Calculated results with some random noise added

Within approximate HSE06 hybrid DFT, the Sr_Hf-Ta_Hf complex in polar orthorhombic HfO₂ (space group Pca2₁, no. 29) (remark: some electrons of Sr_Hf–Ta_Hf(-4) may be the host's own; some electrons of Sr_Hf–Ta_Hf(-5) may be the host's own; Sr_Hf–Ta_Hf(-5) may not be converged) is found to have an ε(4-/5-) − Ev of 5.53 eV.
V_O-mediated F_O diffusion in corundum Al₂O₃ (q=+1) was studied in approximate r2SCAN meta-GGA (remark: At the highest saddle the closed shell isn't the lowest electronic state), where its energy barrier for three-dimensional migration equals 4.7 eV.